Estimates, from a fitted model

Columns: ML-estimated band gap [electronvolts]; ML-estimated bulk modulus B [gigapascals]; ML-estimated Debye temperature θ_D [kelvin]; ML-estimated modulus of rigidity [gigapascals]
RbCa(ScS2)3 2.31, 55, 338, 31
GdN5 3.73, 60, 314, 26
YbNb0.85V0.15O4 4.54, 168, 446, 71
Cs2AgBiBr5.15I0.85 2.23, 22.2, 133, 9
Fe(NOS)2 2.39, 22.4, 285, 14
BiOBr0.86I0.14 2.19, 42.0, 162, 22
KSc4SbO9 4.66, 151, 567, 71
AgHgPO4 3.11, 75, 223, 19